ML-DFT (r2SCAN) gives calcium metaborate in Fd-3m a vibrational Helmholtz free energy at 600 K of 40 meV/atom.

ML-DFT (r2SCAN) gives CaCo5In4 in P-1 an energy of the lowest-lying plasmon of 12.7 eV.

ML-DFT (r2SCAN) predicts that ScBN2 in P-1 has a single-crystal elastic constant C44 of 70.2 GPa.

ML-DFT (r2SCAN) gives ThNb2Se2Te in P4/mmm an E_coh of 5.46 eV atom⁻¹.